Machine-learning estimates, not calculations

germanium, K_Ge-V_Ge pair with charge +1 by estimated HSE06 -> migration barrier 1.93 eV